However they are worded, all statements below give machine-learned estimates of the named method's results, not calculations or measurements. Some random noise has been added.

In this work, the defect-pair binding energy for the nearest-neighbour configuration of S occupying one Se site and B on the Mo sublattice in monolayer MoSe2 (remark: all defects neutral) at the ML-estimated HSE06 level is 0.2 eV.
System: the Cl-on-O substitution and the Mn-on-Ge substitution on neighbouring sites in quartz-type GeO2 (remark: all defects neutral); functional: ML-estimated HSE06; binding energy: 4.4 eV.
Method: ML-estimated HSE06; property: cumulative binding energy; structure: a complex of one vacancy and one S and two C on adjoining lattice sites in Ge (Fd-3m) (remark: all defects neutral); value: about 2.6 eV.
Within the ML-estimated r2SCAN+rVV10 approximation, the work of separation (relaxed separated slabs minus the joined interface, per unit area, with the impurity on its preferred side) for the Cr(110)/α-MoB-type WB(112) interface after the addition of Si at 0.83 monolayer coverage (remark: this method has passed no lab check, and failed one on pairs that react) takes the value about 2.7 J/m².
The ML-estimated HSE06 functional places the pair stabilization energy (energy saved by combining two neutral defects into a neutral complex) for one Cr atom in an interstitial position paired with an interstitial Hf atom at nearest-neighbour distance in SiGe, ordered as zinc blende (the real alloy is random) at 1.2 eV.
According to ML-estimated r2SCAN, the dopant segregation energy for the WB2 (relaxed from COD 1510852)/Si(111) heterointerface hosting an interstitial O atom (remark: an idealized interface) equals about -0.9 eV.
